Zr3AuAl3Si2 in P-62m by ML-r²SCAN → C12 107 GPa
RuWMn$_2$O$_6$ in R3 by ML-r²SCAN+U and HSE06 → C12 156 GPa
Ti$_2$SmLiO$_6$ in C2/m by ML-r²SCAN → C12 82 GPa
Sn$_2$Ga$_3$Cr$_2$Zn$_8$Mg$_3$Ba$_2$ in P4/nmm by ML-r²SCAN → C12 24 GPa
Ta2VMn in P4/mmm by ML-r²SCAN → C12 142 GPa
Be$_2$Ni$_6$Zr$_3$ in Im$\bar{3}$m by ML-r²SCAN → C12 117 GPa
BaPd2P2 in P-6m2 by ML-r²SCAN → C12 71 GPa
C$_{16}$H$_{14}$MgN$_2$O$_4$ in C2/c by ML-r²SCAN+rVV10 → C12 14 GPa